# ML estimates for possibly hypothetical materials (not simulated directly)

ML-r2SCAN+rVV10 with HSE06 band edges predicts that a hexagonal Zn(0001)/tetragonal BaZrN2(001) stack (remark: this method failed a lab check) has a Schottky barrier Φn of 0.8 eV.

ML-r2SCAN+U gives the (01-12) Ra3Mg2O8 surface in R-3m, no. 166 (from the bulk band edges) a valence band maximum below the vacuum level of 4.0 eV.